# Estimates from a network trained on simulations for real and hypothetical materials

[ML-r²SCAN] Y2SiO4Se (space group Pbcm, #57), neutral oxygen vacancy defect, at the O-rich extreme: formation energy = 6.08 eV